Rough figures, taken from calculations and perturbed at random

At the approximate r2SCAN level, interstitial K diffusion in BN (P63/mmc) (hexagonal, charge +1) shows a hopping barrier for long-range diffusion (within the (0 0 1) plane) of 0.06 eV. According to approximate r2SCAN, vacancy-mediated Ga diffusion in Mo (Im-3m) (bcc, on Mo's site, paired with a vacancy of Mo) has an activation energy for migration (in all three dimensions) of 1.5 eV. At the approximate r2SCAN level, Sn migration by the interstitial mechanism in SiO2 (P3221) (α-quartz, charge 0) (remark: r2SCAN's barrier changed by +0.57 eV from the smaller supercell to the larger, so it may not be converged in the cell's size; The lowest form's or the saddle's largest moves, in the smaller cell and then in HSE06, add up to over 0.8 Å, so HSE06's value is less sure) shows a diffusion barrier (along [0 0 1]) of 1.03 eV. At the approximate HSE06 level, interstitial magnesium diffusion in HfO2 (P21/c) (monoclinic, charge +2) shows a diffusion barrier (within the (-1 0 2) plane) of 2.88 eV.